Surrogate-model predictions

WN(0001) (P-6m2) covered by Ti3O(0001) (P-31c) by surrogate r2SCAN+rVV10 → work of separation 7.77 J/m²
R-3 MnTiO3(0001) on P63/mmc WSe2(0001) by surrogate r2SCAN+rVV10 → work of separation 0.47 J/m²
I4/mmm Mn2Au(001) on Immm Ti3B4(001) by surrogate r2SCAN+rVV10 → work of separation 3.35 J/m²
Ba5Nb4O15(0001) (P-3m1) covered by BiNbO4(010) (Pnna) by surrogate r2SCAN+rVV10 → work of separation 0.84 J/m²
CdTe(100) (F-43m) covered by MgSb2O6(001) (P42/mnm) by surrogate r2SCAN+rVV10 → work of separation 0.82 J/m²
Ni3Si(100) (Pm-3m) covered by TiSi(001) (Pnma) by surrogate r2SCAN+rVV10 → work of separation 4.36 J/m²
Cs2PtCl6(100) (Fm-3m) covered by YRh2(110) (Fd-3m) by surrogate r2SCAN+rVV10 (remark: this method failed a lab check: work of separation) → work of separation 0.62 J/m²
Zr5Te4(100) (I4/m) covered by Mo(111) (Im-3m) by surrogate r2SCAN+rVV10 → work of separation 2.42 J/m²
Im-3m Cr(111) on F-43m InP(111)A by surrogate r2SCAN+rVV10 (remark: this method failed a lab check: work of separation) → work of separation 3.26 J/m²
MoB2(10-14) (R-3m) covered by ThIr5(0001) (P6/mmm) by surrogate r2SCAN+rVV10 → work of separation 4.36 J/m²
P63/mmc Ru(10-10) on Pmmn CuTe(001) by surrogate r2SCAN+rVV10 → work of separation 2.01 J/m²
I41md TaAs(001) on Fm-3m Fe3Al(100) by surrogate r2SCAN+rVV10 → work of separation 4.96 J/m²
P-3m1 PtSe2(0001) on Pnma GdScO3(110) by surrogate r2SCAN+rVV10 (remark: this method failed a lab check: work of separation) → work of separation 0.47 J/m²
PbWO4(001) (scheelite structure) covered by Sr(001) by surrogate r2SCAN+rVV10 (remark: this method failed a lab check: a work of adhesion's change between two substrates) → work of separation 1.09 J/m²
Fm-3m Au(100) on Fd-3m LuRh2(100) by surrogate r2SCAN+rVV10 → work of separation 3.65 J/m²
Cu6Sn5(110) (C2/c) covered by Zr(0001) (P63/mmc) by surrogate r2SCAN+rVV10 → work of separation 3.02 J/m²
Sc2S3(001) (Fddd) covered by YB6(110) (Pm-3m) by surrogate r2SCAN+rVV10 (remark: this method failed a lab check: work of separation) → work of separation 1.25 J/m²
La(001) on HfGeO4(112) (scheelite structure) by surrogate r2SCAN+rVV10 (remark: this method failed a lab check: a work of adhesion's change between two substrates) → work of separation 2.82 J/m²
ThSe2(100) (Pnma) covered by Cu(100) (Fm-3m) by surrogate r2SCAN+rVV10 (remark: this method failed a lab check: work of separation) → work of separation 1.08 J/m²
Fe2B(211) (I4/mcm) covered by Be(0001) (P63/mmc) by surrogate r2SCAN+rVV10 → work of separation 4.45 J/m²
AuSn4(110) (Ccce) covered by BaNbO3(110) (Pm-3m) by surrogate r2SCAN+rVV10 → work of separation 0.8 J/m²
ZnSiO3(010) (C2/c) covered by Hf(10-11) (P63/mmc) by surrogate r2SCAN+rVV10 (remark: this method failed a lab check: work of separation) → work of separation 2.47 J/m²
NbPd3(001) (I4/mmm) covered by Mn3Ga(001) (I4/mmm) by surrogate r2SCAN+rVV10 → work of separation 4.74 J/m²
LaOS(201) (Cmce) covered by NiAl(110) (Pm-3m) by surrogate r2SCAN+rVV10 (remark: this method failed a lab check: work of separation) → work of separation 1.47 J/m²
Ti8C5(01-15) (R-3m) covered by NiMnSb(110) (F-43m) by surrogate r2SCAN+rVV10 → work of separation 2.59 J/m²
CsPbBr3(110) (Pm-3m) covered by Mo3Ge(100) (Pm-3n) by surrogate r2SCAN+rVV10 (remark: this method failed a lab check: work of separation) → work of separation 1.17 J/m²
CuAu(101) on MoB(110) (α-MoB structure) by surrogate r2SCAN+rVV10 (remark: this method has passed no lab check, and failed one on pairs that react) → work of separation 2.81 J/m²
VN(100) (Fm-3m) covered by Mo2GaC(10-12) (P63/mmc) by surrogate r2SCAN+rVV10 → work of separation 2.45 J/m²
Pb(111) on LiF(001) (rock salt structure) by surrogate r2SCAN+rVV10 (remark: this method failed a lab check: a work of adhesion's change between two substrates) → work of separation 0.25 J/m²
Fm-3m Al(100) on P63/mmc Be(10-11) by surrogate r2SCAN+rVV10 → work of separation 2.37 J/m²
V2GaC(0001) (P63/mmc) covered by NbAs(001) (I41md) by surrogate r2SCAN+rVV10 → work of separation 4.68 J/m²
RbBr(110) (Fm-3m) covered by Pt3Ge(101) (I4/mcm) by surrogate r2SCAN+rVV10 (remark: this method failed a lab check: work of separation) → work of separation 0.53 J/m²